Machine-learning estimates, not calculations

monoclinic HfO2, phosphorus–lanthanum defect pair (P_Hf–La_Hf) by surrogate HSE06 => E_b (Fermi level at the host's own trapped hole's level, isolated defects minus complex) 0.83 eV
4H-SiC, potassium–vacancy defect pair (K_i–V_C) by ML-estimated HSE06 => E_b ((V_C-K_i)^{+3} from V_C^{+2} + K_i^{+1}, isolated defects minus complex) -0.19 eV